Surrogate-model predictions for known or invented materials:

According to ML-r²SCAN, amorphous Fe41B41Co18 (remark: a learned potential made the glass) has a density of 7.11 g cm⁻³.
According to ML-r²SCAN, a (011)-oriented orthorhombic YRh3Si2 surface in Imma, no. 74 has a WF of 4.16 eV.
According to ML-r²SCAN, a (010)-oriented monoclinic TlZnB5O10 surface in P2_1/c, no. 14 has a H adsorption energy (r2SCAN) of -1.21 eV.
At the ML-HSE06 + spin-orbit coupling level, MgSe/Zn0.75Cd0.25S0.4375Te0.5625, coherently strained to (110)-oriented InP (remark: this method failed a lab check) shows a conduction band discontinuity ΔEc (positive if higher in Zn0.75Cd0.25S0.4375Te0.5625) of -0.43 eV.
According to ML-r²SCAN, Y2ScIrGa4 in Amm2 has a G of 55 GPa.
At the ML model of a learned potential level, amorphous Y2O3-doped SiO2 (9.3 mol% Y2O3) shows a density of 2.64 g cm⁻³.
At the ML-r²SCAN level, V3Si/InAlP2(001) shows an interfacial energy of 0.36 J m-2.
According to ML-r²SCAN, Se at infinite dilution in tungsten (W) has an E_sol relative to the pure solute element of 3.00 eV.
According to ML-HSE06 + spin-orbit coupling, Si0.75Pt0.25/Si0.5Ge0.375Sn0.125, coherently strained to (110)-oriented Si (remark: this method failed a lab check) has a valence band discontinuity ΔEv (positive if higher in Si0.75Pt0.25) of -0.56 eV.
According to ML-r2SCAN with HSE06 band edges, TaRu on O-terminated diamond(110) (remark: this method failed a lab check) has an electron injection barrier of 3.20 eV.
At the ML-r²SCAN level, a (100)-oriented orthorhombic CePtGa surface in Pnma, no. 62 shows a surface energy per unit area of 1.27 J m-2.
At the ML-r²SCAN level, an amorphous SiO2/HfO2 stack with an oxide layer whose cations are 75% tantalum and 25% tin (remark: a learned potential made the glass; this method failed a lab check; the HfO2 is largely crystalline) shows a threshold-voltage change (ΔVTH) of -0.218 V.
According to ML-HSE06 + spin-orbit coupling, In0.5Al0.5Sb/In0.375Al0.625As0.375Sb0.625, coherently strained to (001)-oriented In0.5Ga0.5Sb (remark: this method failed a lab check) has a conduction band discontinuity ΔEc (positive if higher in In0.375Al0.625As0.375Sb0.625) of -0.26 eV.
At the ML-r²SCAN level, IrSn/ZnS(001) shows an interfacial energy of 1.05 J m-2.
According to ML-r2SCAN and HSE06, monoclinic CaV2O4 in P2_1/m, no. 11 has a static relative permittivity of 12.3.
According to ML-r²SCAN, a (110)-oriented pyrochlore erbium titanate surface has a H adsorption energy (r2SCAN) of -0.34 eV.
According to ML-r²SCAN, monoclinic CaMnZnP2 in P2/m, no. 10 has a formation energy from the elements of -0.90 eV per atom.
According to ML-r2SCAN+rVV10, monoclinic Bi3Mn2SbSeTe7 in Cm, no. 8 (remark: without LO-TO splitting) has a top zone-centre optical mode of 178 cm-1.
At the ML-r2SCAN+rVV10 with HSE06 band edges level, TiN(001)/KCl(001) (rock salt type) shows an electron injection barrier of 1.68 eV.
At the ML-r2SCAN+rVV10 with HSE06 band edges level, a film of GaAsO4(01-12) on rhombohedral LaAlO3(10-14) shows a valence band discontinuity ΔEv (positive if higher in GaAsO4) of -1.46 eV.
At the ML-r²SCAN level, the (331) surface of Ti3Cu3Sn4Ir6Pt2 in Fm-3m shows a surface energy per unit area of 1.55 J m-2.
At the ML-r2SCAN+rVV10 level, amorphous Se65Ge20Sb15 (remark: a learned potential made the glass) shows an E of 16.2 GPa.
At the ML-r2SCAN with HSE06 band edges level, the point defect Zr(Tb) in hexagonal Tb3CuSnS7 in P6_3, no. 173 (in the growth that favours it most) (remark: further charges may be stable) shows a formation energy with the Fermi level at midgap of 0.86 eV.
According to ML-r²SCAN, tetragonal In4Po3Rh8Au in P4/mmm, no. 123 has a formation energy from the elements of -0.23 eV per atom.
According to ML-r2SCAN+U, a (10-1)-oriented triclinic Ca4V2O9 surface in P-1, no. 2 has an E_vac − E_VBM of 6.02 eV.
According to ML-r²SCAN, Ba4CuZn3 in P4/mmm has an unscreened plasma frequency of 4.05 eV.
According to ML-r²SCAN, Nb18Ge2BC9 in P312 has a bulk modulus of 238 GPa.
At the ML-HSE level, Cs2RbMnO4 in Imm2 shows a predicted energy gap of 3.68 eV.
At the ML-HSE06 + spin-orbit coupling level, In0.1875Ga0.8125Sb/InAs0.8125P0.1875 on GaSb(001) (remark: this method failed a lab check) shows a conduction band discontinuity ΔEc (positive if higher in InAs0.8125P0.1875) of -0.71 eV.
At the ML-r2SCAN+rVV10 with HSE06 band edges level, the point defect Mn(W) in hexagonal tungsten disulfide (WS2) in P6_3/mmc, no. 194 (in the growth that favours it most) (remark: further charges may be stable) shows a formation energy with the Fermi level at midgap of 1.80 eV.
At the ML-r²SCAN level, YAu on In2AsP(110) shows an interfacial energy of -0.68 J m-2.
According to ML-r²SCAN, a (10-1)-oriented monoclinic Al3GaN4 surface in Cm, no. 8 has a surface energy per unit area of 2.29 J m-2.